Estimated by a model fitted to DFT

anti-ThCr2Si2-type La2BiO2(103)/rutile RuO2(110); ML-r2SCAN+rVV10; work of separation W_sep: 2 J/m2
tetragonal CuMnAs(100)/hexagonal Si3N4(0001); ML-r2SCAN+rVV10 (remark: this method failed a lab check: work of separation); work of separation W_sep: 2.3 J/m2
orthorhombic TiGe2(111)/cubic TmAu(110); ML-r2SCAN+rVV10; work of separation W_sep: 2.26 J/m2
rhombohedral LaCuO3(11-20)/TaN(10-11) (P-62m); ML-r2SCAN+rVV10; work of separation W_sep: 4.26 J/m2
P63/mmc Os(0001) on P-3m1 SnS2(0001); ML-r2SCAN+rVV10 (remark: this method failed a lab check: work of separation); work of separation W_sep: 2.29 J/m2
orthorhombic CaZrO3(010)/cubic RbH(110); ML-r2SCAN+rVV10; work of separation W_sep: 1.31 J/m2
Cd(0001) on top of BeAl2O4(100); ML-r2SCAN+rVV10 (remark: this method failed a lab check: a work of adhesion's change between two substrates); work of separation W_sep: 1.07 J/m2
cubic ZrMo2(110)/monoclinic BiVO4(010); ML-r2SCAN+rVV10 (remark: this method failed a lab check: work of separation); work of separation W_sep: 2.69 J/m2
cubic Mo3Ga(111)/orthorhombic BaH2(001); ML-r2SCAN+rVV10 (remark: this method failed a lab check: work of separation); work of separation W_sep: 2.04 J/m2
bcc Ta(111)/rhombohedral ZnPdF6(0001); ML-r2SCAN+rVV10 (remark: this method failed a lab check: work of separation); work of separation W_sep: 6.4 J/m2
monoclinic MnPS3(001)/chalcopyrite MgGeP2(100); ML-r2SCAN+rVV10; work of separation W_sep: 0.23 J/m2
cubic YH2(110)/tetragonal TaMoN(001); ML-r2SCAN+rVV10; work of separation W_sep: 1.7 J/m2
NiAl(110) on C-ended Ti3AlC(001) (antiperovskite structure); ML-r2SCAN+rVV10 (remark: this method has passed no lab check, and failed one on pairs that react); work of separation W_sep: 2.88 J/m2
tetragonal Nb3Si2(100)/tetragonal Nb4N5(001); ML-r2SCAN+rVV10; work of separation W_sep: 3.22 J/m2
Pm-3m BaMoO3(111) on R-3m Bi4Se3(0001); ML-r2SCAN+rVV10; work of separation W_sep: 1.87 J/m2
cubic TaC(100)/half-Heusler DyNiSb(100); ML-r2SCAN+rVV10 (remark: this method failed a lab check: work of separation); work of separation W_sep: 2.02 J/m2